# Properties predicted by machine learning for known or invented materials

ML-HSE06 hybrid DFT run on La8VGa7O24 (P-1) finished: estimated band gap = 3.2 eV
ML-HSE06 hybrid DFT run on Nd2MgPdS6 (R3) (remark: 4f levels left out) finished: estimated band gap = 1.4 eV
ML-HSE06 hybrid DFT run on K4Rb2Ge10O17 (P212121) finished: estimated band gap = 4.2 eV
ML-HSE06 hybrid DFT run on CsTlBi6O8 (Immm) finished: estimated band gap = 1.7 eV
ML-HSE06 hybrid DFT run on C12H8Cl2N4Pd (P21/c) finished: estimated band gap = 3.1 eV
ML-G0W0 with spin-orbit coupling run on BaAgScS3 (P1) finished: estimated band gap = 2.2 eV
ML-HSE06 hybrid DFT run on Li2Be4In5B5Si8N24 (P1) finished: estimated band gap = 4.5 eV
ML-evGW0 run on InAlTe3 (Cm) finished: estimated band gap = 1.7 eV
ML-HSE06 hybrid DFT run on Rb2CaEuBi2 (P-4m2) finished: estimated band gap = 1.5 eV
ML-HSE06 hybrid DFT run on NaS2OsO6 (P21/c) finished: estimated band gap = 2.5 eV
ML-HSE06 hybrid DFT run on Sr4InFeSb2O12 (Cm) finished: estimated band gap = 3.1 eV
ML-HSEsol run on Ag8Ge7RhS16 (I-4) finished: estimated band gap = 1.1 eV
ML-HSE06 hybrid DFT run on Be2AlSbTe2 (Imm2) finished: estimated band gap = 2.0 eV
ML-HSE06 hybrid DFT run on K3Sc(BO3)2 (P-3m1) finished: estimated band gap = 4.5 eV
ML-DD-r²SCANH with spin-orbit coupling run on Pr2WO6 (P2/c) (remark: 4f levels left out) finished: estimated band gap = 5.4 eV
ML-HSE06 hybrid DFT run on SrYAuSe3 (C2/m) finished: estimated band gap = 0.8 eV
ML-HSE06 hybrid DFT run on Mn2PtSe4 (P-1) finished: estimated band gap = 0.0 eV
ML-HSE06 hybrid DFT run on Ca3Br2F4 (Amm2) finished: estimated band gap = 6.3 eV
ML-GW (G0W0 from r²SCAN) run on Cu2CdGeS4 (copper cadmium germanium sulfide) (I-4) finished: estimated band gap = 1.1 eV
ML-HSE06 hybrid DFT run on YRuF6 (C2/m) finished: estimated band gap = 2.8 eV
ML-HSE06 hybrid DFT run on Zn3PBr2Cl (Pm) finished: estimated band gap = 2.8 eV
ML-HSE06 hybrid DFT run on NaBiNiNpO6 (R3) finished: estimated band gap = 2.9 eV
ML-HSE06 hybrid DFT run on Cu12PtMo5O24 (P1) finished: estimated band gap = 1.8 eV
ML-HSE06 hybrid DFT run on CaNi3O4 (Pmn21) finished: estimated band gap = 3.1 eV